Estimates from a network trained on simulations for possibly hypothetical materials (not simulated directly)

TiN(001) on antifluorite-structured Na₂O(111) was studied in ML-r2SCAN+rVV10 (remark: this method failed a lab check), where its work of separation (WoS) equals 0.62 J/m^2.
Within ML-DFT-r2SCAN, the crystalline W₃MoC₄/amorphous SiO₂ interface (remark: a learned potential made the glass) is found to have an unrelaxed work of separation of 0.60 J/m^2.
Within ML-r2SCAN+rVV10 with HSE06 band edges, the ScAuSn(110)/P(010) interface is found to have a valence band offset ΔEv (positive if lower in P) of 0.19 eV.
A neutral oxygen-site vacancy (V_O) in Cs₃NbO₁₈Ta₂Te₃ (C2/c, monoclinic) (under oxygen-rich conditions) was studied in ML-DFT-HSE06, where its ΔEf equals 1.90 eV.
Within ML-DFT-HSE06, Cd₁₆OS₈Te₇ (I4₁/amd, tetragonal) is found to have a predicted E_gap of 0.75 eV.
Within ML-r2SCAN+U+rVV10, the (110) B₂Cu₂O₅ surface (P-1, triclinic) is found to have an ionisation energy of 6.59 eV.
Within ML-DFT-PBEsol, Au₇N (I4/mmm, tetragonal) is found to have an electron-phonon resistivity at 300 K of 15.6 μΩ-cm.
Ba₃Cl₂O₄Te (C2/m, monoclinic) (300 K) was studied in ML-DFT-r2SCAN, where its isotopically pure lattice thermal conductivity equals 1.09 W/(m·K).
Within ML-DFT-r2SCAN, the Sc-Rh-Pt compound Sc₃RhPt₈ (R-3m, rhombohedral) is found to have a ħω_p of 3.72 eV.
Within ML-DFT-r2SCAN, Zn3B7O13H (R3c) is found to have a modulus of rigidity (G) of 99 GPa.
O₆Pt₂Te (Pnn2, orthorhombic) was studied in ML-DFT-r2SCAN, where its κL (avg., isotopically pure, 300 K, r2SCAN-BTE) equals 21.7 W/(m·K).
Within ML-HSE06, on the structure from r2SCAN, orthorhombic Mo₃O₁₂Sc₂ is found to have a high-frequency dielectric constant (HSE06) of 3.05.
the zirconium scandium iridium sulfide Zr₃Sc₄Ir₆S₁₅ (P1, triclinic) (300 K) was studied in ML-DFT-r2SCAN, where its isotopically pure lattice thermal conductivity equals 2.18 W/(m·K).
Within ML-r2SCAN+rVV10 with HSE06 band edges, I41/amd Mg2NF(001) on F-43m AlAs(111)A is found to have a valence band offset ΔEv (positive if lower in AlAs) of -1.63 eV.
the In₀.₅₆₂₅Al₀.₁₈₇₅Ga₀.₂₅As₀.₆₂₅P₀.₃₇₅/AlSb₀.₇₅P₀.₂₅ interface, pseudomorphic on GaSb(110) was studied in ML-HSE06+SOC (remark: this method failed a lab check), where its conduction band offset ΔEc (positive if lower in In₀.₅₆₂₅Al₀.₁₈₇₅Ga₀.₂₅As₀.₆₂₅P₀.₃₇₅) equals 0.99 eV.
Within ML-DFT-r2SCAN, the (31-2) Ca₅S₄Se surface (C2/m, monoclinic) is found to have an ionisation energy of 4.98 eV.
Within ML-DFT-r2SCAN, the (211) facet of Dy-Ca-Zn compound Dy₂CaZn₂ (P4/mbm, tetragonal) is found to have a WF of 3.16 eV.
Ba2FeSbO6 (Fm-3m) (at 300 K) was studied in ML-r2SCAN+U, where its isotopically pure lattice thermal conductivity equals 7.4 W/(m·K).
The (10-11) surface of K3Ca3Bi3BSb (P-62m) was studied in ML-DFT-r2SCAN, where its surface formation energy equals 0.44 J/m^2.
Substitutional zinc on the aluminum site (Zn_Al) in Al₂SeTe₂ (Imm2, orthorhombic) was studied in an ML model of the study of a defect (r2SCAN+rVV10, against HSE06's band edges, with one trapped carrier's self-interaction removed) (remark: further charges may be stable), where its ΔEf of the defect at midgap under optimal growth conditions for its formation equals 0.20 eV.
The (120) facet of zinc magnesium selenide ZnMgSe₂ (Pmc2₁, orthorhombic) was studied in ML-DFT-r2SCAN, where its surface formation energy equals 0.42 J/m^2.
a-Te₀.₆Zr₀.₂₂B₀.₁₈O₁.₉₁ was studied in ML-r2SCAN with HSE06's shift (remark: a learned potential made the glass; this method failed a lab check), where its predicted optical gap E_opt from Tauc extrapolation equals 3.77 eV.
Within ML-r2SCAN+rVV10, TaON(100) covered by CaCd₂As₂(0001) (remark: this method failed a lab check) is found to have a work of interfacial separation of 0.65 J/m^2.
AlBeN₄PZn (P2₁/m, monoclinic) (temperature: 300) was studied in ML-DFT-r2SCAN, where its κL (avg., isotopically pure, 300 K, r2SCAN-BTE) equals 40 W/(m·K).
a-Ca₀.₅₈Si₀.₃₈Mg₀.₀₄O₁.₃₈ was studied in ML-DFT-HSE06 (remark: a learned potential made the glass), where its predicted E_gap (incl. tail states) equals 5.24 eV.
Within ML-DFT-r2SCAN, AlP₂Pt₆S₂Ta (P-3m1, trigonal) is found to have a formation energy per atom of -0.64 eV atom⁻¹.
Within ML-r2SCAN with hybrid band edges, the amorphous B₀.₇Hf₀.₃ON₀.₄₃/4H-SiC interface (remark: a learned potential made the glass; this method failed a lab check) is found to have a conduction band offset ΔEc (positive if lower in 4H-SiC) of 1.78 eV.
A neutral thallium-site vacancy (V_Tl) in O₄SeTl (R-3, rhombohedral) (under thallium-rich conditions) was studied in ML-DFT-r2SCAN, where its ΔEf equals 4.14 eV.
the barium uranium copper arsenide BaUCuAs₃ (Cmcm, orthorhombic) was studied in ML-HSE06+SOC, where its CBM effective mass equals 3.4 mₑ.
the BaTiO₃/Ca₀.₅Sr₀.₅HfO₃ interface, pseudomorphic on PbHf₀.₇₅Ti₀.₂₅O₃(001) was studied in an ML model of a dielectric-dependent hybrid+SOC (remark: this method failed a lab check), where its valence band offset ΔEv (positive if lower in Sr₀.₅Ca₀.₅HfO₃) equals 0.88 eV.
Ti2N on O-terminated diamond(001) was studied in ML-r2SCAN with HSE06 band edges (remark: this method failed a lab check), where its n-type SBH equals 3.16 eV.
Within ML-r2SCAN with hybrid band edges, the amorphous B₀.₈Hf₀.₂O₁.₆/Ga₂AsP interface (remark: a learned potential made the glass; this method failed a lab check) is found to have a conduction band offset ΔEc (positive if lower in Ga₂AsP) of 3.16 eV.